# Output of a DFT surrogate for known or invented materials

We ran ML-r2SCAN+rVV10 with HSE06 band edges on Ni(001) deposited on Na<sub>2</sub>O(111) (antifluorite structure) and found that its n-type SBH is 2.5 eV.

We ran ML-r2SCAN+rVV10 with HSE06 band edges on Pt3Sn(111) on TiO2-ended BaTiO3(001) (cubic perovskite structure) and found that its n-type SBH is 0.4 eV.

We ran ML-r2SCAN+rVV10 with HSE06 band edges on CuZn(110) deposited on Y<sub>2</sub>SiO<sub>5</sub>(001) (X2 oxyorthosilicate structure) and found that its n-type SBH is 3.2 eV.

When Cu(001) deposited on ZrO<sub>2</sub>(001) (baddeleyite structure) is calculated with ML-r2SCAN+rVV10 with HSE06 band edges, the n-type SBH is 1.2 eV.

When Fe(110) deposited on MgGa<sub>2</sub>O<sub>4</sub>(001) (spinel structure) is calculated with ML-r2SCAN+rVV10 with HSE06 band edges, the n-type SBH is 1.4 eV.

We ran ML-r2SCAN+rVV10 with HSE06 band edges on Al(001) on Nb2O5(111) (B-type pentoxide structure) and found that its n-type SBH is 0.3 eV.

When Ir(001) deposited on LaInO<sub>3</sub>(010) (orthorhombic perovskite structure) is calculated with ML-r2SCAN+rVV10 with HSE06 band edges, the n-type SBH is 2.0 eV.

We ran ML-r2SCAN+rVV10 with HSE06 band edges on RuAl(110) on YTaO4(010) (M′-fergusonite structure) and found that its n-type SBH is 1.2 eV.